# A fitted model's guesses for known or invented materials (not simulated directly)

BaFe2(P2O7)F2 [Pmmn] by ML-r2SCAN+U and HSE06 -> static dielectric constant 9.0
C₅H₅Cl₂Ru [C2/c, #15] by ML-r2SCAN+rVV10 -> shear modulus 7.7 GPa
BaMn(BO₃)₂ [R3̄, #148], (011̄5)-oriented surface by an ML model of the study of adsorption in HSE06+D4 (starting from r2SCAN's structures) -> adsorption energy of OH by HSE06+D4 0.94 eV
Ba4Ca12Te15O [P1] by ML-r²SCAN -> electronic permittivity 5.70
Cu [Fm-3m], dilute Si solute by ML-r²SCAN -> heat of solution from its element -0.22 eV
Sc2Rh4O9 [P-3c1] by ML-r²SCAN -> static dielectric constant 15.6
monolayer Bi2Se3 on Cu(100) by ML-r2SCAN+rVV10 -> unrelaxed work of separation 1.52 J/m²
SiS₂ [P2₁/c, #14], F-for-S substitution, in the growth that favours it most by ML-r2SCAN with HSE06 band edges (remark: further charges may be stable) -> formation energy with Fermi level in mid gap 1.60 eV
Sc₈Sb [I4/mmm, #139] by ML-r²SCAN -> plasma frequency 1.88 eV
ordered Cd₀.₂₅Mg₀.₇₅Se [P6₃mc, #186] by ML-r2SCAN+rVV10 -> bulk modulus 51.8 GPa
Ca₅Sb₂WO₁₃ [Cc, #9] by ML-r²SCAN -> electronic permittivity 3.89
W host with S solute at T = 600 K by ML-r²SCAN -> free energy of segregation to grain boundaries -2.93 eV
GaAl₂P₃ [Cc, #9], Si-for-Al substitution by ML-r2SCAN with HSE06 band edges (remark: further charges may be stable) -> transition level above valence band (+1/0) 2.23 eV
PtGe₂/diamond(100) by ML-r²SCAN -> interface energy 4.11 J/m²
TiPt2Ag [P4/mmm], (212) surface by ML-r2SCAN+rVV10 -> work function 4.60 eV
two-layer MgB₂Se₆ by ML-r2SCAN+rVV10 (remark: this method failed a lab check) -> work of separation 0.264 J/m²
La₃Al₂ [F4̄3m, #216], La vacancy migration, path: the easiest by ML-r2SCAN on a learned potential's paths -> migration barrier 0.48 eV
La(001) on top of rhombohedral trifluoride-type AlF₃(112̄0) by ML-r2SCAN+rVV10 with HSE06 band edges -> electron barrier 2.22 eV
Sr₂CdO₃ [Immm, #71], O vacancy migration, ion charge: -2, path: the easiest by ML-r2SCAN on a learned potential's paths -> migration barrier 0.95 eV
cubic AlAs(110)/hexagonal YCuO₂(101̄0) heterostructure by ML-r2SCAN+rVV10 with HSE06 band edges -> valence offset (film less substrate) 1.24 eV
ordered In₀.₂₅Al₀.₇₅N [P4̄3m, #215], Sn-for-In substitution by ML-r2SCAN with HSE06 band edges (remark: further charges may be stable) -> transition level above valence band (+1/0) 3.67 eV
HfZr₂N₃ [Immm, #71], (001)-oriented surface by ML-r²SCAN -> surface energy 1.67 J/m²
Ir(111) on top of tugarinovite-type WO₂(100) by ML-r2SCAN+rVV10 (remark: this method failed a lab check) -> work of separation 2.21 J/m²
ThGaAu₈ [Cmcm, #63], (001)-oriented surface by an ML model of the study of adsorption in HSE06 (starting from r2SCAN's structures) -> adsorption energy of S by HSE06 -0.86 eV